ML estimates.

ML-r²SCAN+U run on Ba₂SbWO₆ [I4/mmm, tetragonal] finished: density of states effective mass of holes = 4.5 m₀